Compound  Method  Remark  Estimated Tauc optical gap [eV]
a-Si33.6B4Al2.8O23.8N35.7  ML-r2SCAN with HSE06's shift  a learned potential made the glass; this method failed a lab check  4.92
amorphous Al40Co29Ti19Si12 oxide  ML-r2SCAN with HSE06's shift  a learned potential made the glass; this method failed a lab check  4.21
amorphous Ni74La26 oxide  ML-r2SCAN with HSE06's shift  a learned potential made the glass; this method failed a lab check  3.93
a-Al-Si-Sr-O (cation ratio Al:Si:Sr = 45:36:19)  ML-r2SCAN with HSE06's shift  a learned potential made the glass; this method failed a lab check  6.12